Estimated by a model fitted to DFT

Within ML-predicted HSE, an interstitial vanadium atom neighboring an interstitial vanadium atom in cubic gallium phosphide is found to have a binding energy (positive if they attract) (Fermi level at the valence band's top) of -0.82 eV.